amorphous 68.4HfO2·31.6Ta2O5 by ML-r²SCAN+rVV10 (remark: a learned potential made the glass) → ΔEf -3.4 eV/atom
amorphous 19.8Ta2O5·29.9GeO2·27.5SiO2·22.8TiO2 by ML-r²SCAN+rVV10 (remark: a learned potential made the glass) → ΔEf -2.7 eV/atom
amorphous 63.9TiO2·26.5Nb2O5·4.8Al2O3·4.8Y2O3 by ML-r²SCAN+rVV10 (remark: a learned potential made the glass) → ΔEf -3.1 eV/atom
amorphous Ge11Ta50Se28Te11 by ML-r²SCAN+rVV10 (remark: a learned potential made the glass) → ΔEf -0.4 eV/atom
amorphous Ga10P6Se27S57 by ML-r²SCAN+rVV10 (remark: a learned potential made the glass) → ΔEf -0.1 eV/atom
amorphous Zr73Mo10Fe4N13 by ML-r2SCAN meta-GGA (remark: a learned potential made the glass) → ΔEf -0.3 eV/atom
amorphous Ag6Ge6Sb19Te69 by ML-r²SCAN+rVV10 (remark: a learned potential made the glass) → ΔEf 0.1 eV/atom
amorphous W68Ir25Ta7 by ML-r2SCAN meta-GGA (remark: a learned potential made the glass) → ΔEf 0.2 eV/atom
amorphous Hf23Se33S44 by ML-r²SCAN+rVV10 (remark: a learned potential made the glass) → ΔEf -1.0 eV/atom
amorphous 59.9HfO2·27.1TiO2·13La2O3 by ML-r²SCAN+rVV10 (remark: a learned potential made the glass) → ΔEf -3.7 eV/atom
amorphous Nb26Te67Se7 by ML-r²SCAN+rVV10 (remark: a learned potential made the glass) → ΔEf -0.3 eV/atom
amorphous Fe57Nb20Ta16Sc7 by ML-r2SCAN meta-GGA (remark: a learned potential made the glass) → ΔEf 0.2 eV/atom
amorphous Ge35Sb34Te10Se21 by ML-r²SCAN+rVV10 (remark: a learned potential made the glass) → ΔEf 0.0 eV/atom
amorphous Ni68Ta16Mo5N11 by ML-r2SCAN meta-GGA (remark: a learned potential made the glass) → ΔEf -0.1 eV/atom
amorphous 40.8SnO2·31.8ZnO·13.4In2O3·14Al2O3 by ML-r²SCAN+rVV10 (remark: a learned potential made the glass) → ΔEf -2.0 eV/atom
amorphous Si32As15Sb38Se15 by ML-r²SCAN+rVV10 (remark: a learned potential made the glass) → ΔEf 0.1 eV/atom
amorphous Al69B19Fe12 oxynitride with 28% N by ML-r²SCAN+rVV10 (remark: a learned potential made the glass) → ΔEf -2.4 eV/atom
amorphous 57.3Ta2O5·29.1HfO2·13.7Al2O3 by ML-r²SCAN+rVV10 (remark: a learned potential made the glass) → ΔEf -3.2 eV/atom
amorphous Si14B21N30H35 (1.950 g/cc) by ML-r²SCAN+rVV10 (remark: a learned potential made the glass) → ΔEf -0.6 eV/atom
amorphous 36Al2O3·33Y2O3·31B2O3 by ML-r²SCAN+rVV10 (remark: a learned potential made the glass) → ΔEf -3.3 eV/atom
amorphous Bi63Ti31Zn6 oxide by ML-r²SCAN+rVV10 (remark: a learned potential made the glass) → ΔEf -2.0 eV/atom
amorphous Ge19Sn15Se66 by ML-r²SCAN+rVV10 (remark: a learned potential made the glass) → ΔEf -0.2 eV/atom
amorphous Si49Sn32In19 oxide by ML-r²SCAN+rVV10 (remark: a learned potential made the glass) → ΔEf -2.3 eV/atom
amorphous Co71La21Si8 oxide by ML-r²SCAN+rVV10 (remark: a learned potential made the glass) → ΔEf -2.3 eV/atom